Rough figures, taken from calculations and perturbed at random.

Evaluating the interfacial segregation energy relative to bulk Al0.25Ga0.75As for In in place of Al or Ga at the interface of Al0.25Ga0.75As on GaAs(001) (1.56×10¹⁴ per cm²) with approximate r²SCAN gives about -0.02 eV.
Turning to the 2D heterostructure WSeS/MoTeS, the approximate r²SCAN+rVV10 with HSE06 band edges conduction band offset ΔEc (positive if lower in MoTeS) amounts to about 0.94 eV.
In approximate r²SCAN, the grain boundary segregation free energy associated with vanadium in Ru at 800 K is about -0.28 eV.
For a pair made of substitutional S on the P site and the H interstitial (S(P)–H(i)) in InP, we find the approximate r²SCAN metastable E(1+/0) - E_VBM to be about 0.63 eV.
In the approximate r²SCAN description of C_Ge or C_Si at the Si0.75Ge0.25/Si(110) interface (sheet concentration of 0.6×10¹⁴ atoms/cm²) (remark: the alloy is an ordered stand-in), the dopant segregation energy (interface minus Si bulk) is -0.07 eV.
If approximate r²SCAN is used for diffusion of Mo-site Ti via Mo vacancies in Mo, the resulting diffusion activation energy Q is 5.0 eV.
The approximate r²SCAN conduction band offset ΔEc (positive if lower in GaN) for the Al0.25Ga0.75N/GaN(0001) heterojunction is about 0.4 eV.
The grain boundary segregation free energy that approximate r²SCAN assigns to Bi-doped Cu at 600 K is about -1.16 eV.
In the case of the 2D heterostructure BiOBr/MoSi2N4 (remark: this method failed a lab check: barrier for holes), the valence band offset ΔEv (positive if lower in BiOBr) from approximate r²SCAN+rVV10 with HSE06 band edges is about 1.92 eV.
The approximate r²SCAN barrier to long-range migration in three dimensions for Li(i) migration in bixbyite Y2O3 (Ia-3, charge state +1) is about 0.72 eV.
The approximate HSE06 data give the binding energy of the complex for neutral defects (energy cost of separating the pair) for a pair made of substitutional Y on the Ca site and substitutional Y on the Ca site (Y(Ca)–Y(Ca)) in CaF2 (Fm-3m) (remark: the host may rearrange around Y_Ca–Y_Ca(0)) as about 0.98 eV.
In this work, the highest saddle-point energy for solute jumps for diffusion of O-site F via O vacancies in bixbyite In2O3 (Ia-3, charge state +3) (remark: The guest and the vacancy have formal charges of one sign, so they may repel, and be kept together only by the definition) at the approximate HSE06 level is about 0.81 eV.
Approximate r²SCAN band alignment shift δ(E_Ge − E_Si) for O in an interfacial interstitial site of the Ge-on-Si(110) heterostructure (sheet concentration of 1.59×10¹⁴ atoms/cm²): 0.00 eV.
